Predictions of a model fitted to DFT for materials that may not exist (not first-principles results)

Formula, Symmetry, Case, Theory, Remark, Result
pabstite (BaSnSi3O9), -, "substitutional Sb on the Sn site, under the most favorable growth conditions for the defect", ML-r²SCAN with HSE06 band edges, further charges may be stable, formation energy ΔEf with the Fermi level at the center of the bandgap -0.35 eV
Rh2Sn contact on AlGaAs2(001), -, -, ML-r²SCAN with HSE06 band edges, this method failed a lab check, ΦBn 0.97 eV
cubic HfB12(111) with a monoclinic InTaO4(11-1) overlayer, -, -, ML-r²SCAN+rVV10, this method failed a lab check, work per unit area to separate the interface into two free surfaces 2.66 J/m^2
Ca3Ga3N5, P-1, -, ML-DFT (r2SCAN), -, G-modulus 58 GPa
C14H9NOS(10-1) slab, #4, -, ML-r²SCAN+rVV10, -, E_vac − E_VBM 5.27 eV
RbLi(NO3)2, P212121, at 300 K, ML-DFT (r2SCAN), -, isotopically pure lattice thermal conductivity 0.61 W m-1 K-1
intermetallic Re3Ir, #194, -, ML-DFT (r2SCAN), -, bulk modulus B 367 GPa
"interface of In0.75Al0.1875Ga0.0625As with InGaSb (18.75% In), pseudomorphic on GaSb(001)", -, -, ML-HSE06 + SOC, this method failed a lab check, valence band discontinuity ΔEv (positive if higher in In0.75Al0.1875Ga0.0625As) -0.66 eV
Si3PCl, #1, -, ML-hybrid DFT (HSE06), -, predicted bandgap 1.56 eV
"interface of InAs0.1875P0.75Sb0.0625 with In0.75Ga0.25As0.875P0.125, pseudomorphic on In0.875Al0.125P(110)", -, -, ML-HSE06 + SOC, this method failed a lab check, valence band discontinuity ΔEv (positive if higher in InAs0.1875P0.75Sb0.0625) -0.14 eV
zirconium phosphide (ZrP), #109, -, ML-DFT (r2SCAN), -, bulk resistivity at room temperature 28.0 μΩ-cm
Cs2KSc9Ge6N18, P-31m, -, ML-DFT (r2SCAN), -, G-modulus 82 GPa
intermetallic SrVSn4, #140, -, ML-DFT (r2SCAN), without LO-TO splitting, maximum zone-center phonon frequency (no LO-TO splitting) 223 cm^-1
MgCd2SeS2, Cc, -, ML-DD-r²SCANH with spin-orbit coupling, -, predicted bandgap 3.15 eV
Y4Rh3In, P4/mmm, "neutral Rh vacancy, Rh-rich", ML-DFT (r2SCAN), -, E_f 1.43 eV
"Al2O3/Bi3Lu interface, with 4.5 interfacial O atoms per nm²", -, -, ML-DFT (r2SCAN), a learned potential made the glass, work of separation with slabs frozen at the interface geometry 2.86 J/m^2